Estimates, from a fitted model

Columns: ML-estimated nanoindentation hardness [GPa]; ML-estimated enthalpy of formation [eV/atom]; ML-estimated volume per atom [Å³]; ML-estimated bulk modulus [GPa]
Pt7Nb6 (space group R-3m, No. 166) | 7.1 -0.61 16.14 258
Ti0.8Zr0.2C | 28.0 -0.97 11.07 233
Hf3W2O | 10.2 -0.95 16.48 216
SIn12 | 0.58 -0.11 26.5 38.3
Sc0.14V0.86C | 29.2 -0.57 9.67 257
Ge0.2Si0.8C | 29.2 -0.29 10.63 218
SnCdCu2S2O2 | 3.00 -0.85 17.10 82
TiTaZrHfC4 | 27.4 -0.99 11.79 246